Machine-learning estimates, not calculations

rhombohedral perovskite LaAlO₃, fluorine at an interstitial site paired with magnesium incorporated on the aluminum sublattice by ML-HSE06 hybrid DFT → pairing energy (neutral defects, positive = bound) 1.09 eV
zinc-blende ZnS (F-43m), Hf on Zn's site next to Nb on Zn's site by ML-HSE06 hybrid DFT → pairing energy (neutral defects, positive = bound) 0.58 eV
monoclinic ZrO₂ (P2₁/c), migration of the magnesium interstitial, neutral charge state by ML-estimated r2SCAN meta-GGA → migration barrier 2.11 eV
zinc-blende BN (F4̄3m), V(B)-mediated Y(B) diffusion, 3- charge state by estimated r2SCAN meta-GGA → migration barrier 3.75 eV
diamond cubic Si (Fd3̄m), substitutional palladium dopant paired with a substitutional chromium dopant by surrogate HSE06 hybrid DFT (remark: shallow levels aren't counted) → (+/0) thermodynamic transition level below the conduction band edge 0.65 eV
tetragonal SnO (P4/nmm), migration of the cobalt interstitial, 2+ charge state by ML-estimated HSE06 hybrid DFT → migration barrier 0.65 eV
wurtzite AlN, nitrogen monovacancy paired with arsenic incorporated on the nitrogen sublattice by ML-estimated HSE06 hybrid DFT (remark: shallow levels aren't counted) → (3+/2+) thermodynamic transition level above the valence band edge 0.92 eV
ceria (CeO2) (Fm-3m), interstitial Co next to interstitial H by ML-predicted HSE06 hybrid DFT (remark: shallow levels aren't counted) → (4+/3+) thermodynamic transition level above the valence band edge 1.38 eV